1. Zn9Mg2Ag in P4/mmm: ML-r2SCAN bulk over shear modulus 5.10
2. AlEuIn in #62: ML-r2SCAN bulk over shear modulus 1.43
3. BiBr6CaRb in #149: ML-r²SCAN+rVV10 bulk over shear modulus 2.32
4. AgUPO6 in P21/c: ML-r2SCAN bulk over shear modulus 2.45
5. Rh4Sn6Y in #121: ML-r2SCAN bulk over shear modulus 2.26
6. BaH8Mg2Rh in #131: ML-r2SCAN bulk over shear modulus 1.60
7. GdO13Sr4Ta2V in #2: ML-r²SCAN+U bulk over shear modulus 1.96
8. BaCu6GaPd3 in #1: ML-r2SCAN bulk over shear modulus 3.20
9. AgGa4Sc2Th3 in #10: ML-r2SCAN bulk over shear modulus 1.93
10. GeLi6SSbSe in #107: ML-r2SCAN bulk over shear modulus 1.53
11. LiMn2V6 in #71: ML-r2SCAN bulk over shear modulus 1.62
12. Cu2TaZn in #194: ML-r2SCAN bulk over shear modulus 2.42